Approximate values: calculated results with some random noise added.

Method: approximate HSE06; property: complex binding energy (neutral pair from neutral constituents, energy released on pairing); structure: Ga on Si's site next to Sb on Si's site in zinc-blende SiGe (F-43m, an ordered alloy); value: 1.32 eV.
For the Al-Sn pair (AlSi–SnSi) in alpha-quartz silica (P3_221, no. 154), we find the approximate HSE06 complex binding energy (neutral pair from neutral constituents, energy released on pairing) to be about -0.3 eV.
If approximate HSE06 is used for the S-Cl pair (S_Si–Cl_i) in silicon, the resulting complex binding energy (neutral pair from neutral constituents, energy released on pairing) is about 2.37 eV.
The approximate HSE06 result for the complex binding energy (neutral pair from neutral constituents, energy released on pairing) of interstitial H next to interstitial O in monoclinic HfO2 (P21/c) is about 2.98 eV.
For reference, the approximate HSE06 complex binding energy (neutral pair from neutral constituents, energy released on pairing) for the Ca-La pair (CaAl–LaAl) in sapphire (aluminum oxide) is 0.8 eV.
